Calculated results with some random noise added

Compound	Symmetry	Case	Method	Binding energy (positive if they attract) (Be_C(-1) + Be_C(0) → Be_C–Be_C(-1)) [eV]
C	Fd-3m	Be on C's site next to Be on C's site	approximate HSE06	3.23